Surrogate-model predictions

* β-Ga2O3, complex of an As_O substitution and beryllium replacing a gallium atom: ML-HSE06 (remark: shallow levels aren't counted) energy of the +2/0 transition above the valence band top 2.36 eV
* monoclinic HfO2 (space group P21/c), 1NN complex of the Li interstitial with Mn occupying one Hf site: estimated HSE06 (remark: shallow levels aren't counted) E(0/-1) − E_VBM 2.49 eV
* ZrSiO4, Te(O) diffusing via V(O) with charge +2, zircon-type: surrogate r2SCAN long-range migration barrier 3.25 eV
* In0.5Ga0.5As, with In and Ga in alternate (001) planes (the real alloy is mostly random), 1NN complex of a single Na interstitial with Ni on the In sublattice: ML-predicted HSE06 Fermi-level-dependent binding energy at the conduction band's bottom 0.35 eV